Surrogate-model predictions

## film of K3OI(110) on InTaO4(110)
ML-estimated r²SCAN+rVV10 results
ideal work of separation: 0.8 J/m^2

## TiAl(101)/MoO2(−101) interface
ML-estimated r²SCAN+rVV10 results
remark: this method has passed no lab check, and failed one on pairs that react
ideal work of separation: 3.2 J/m^2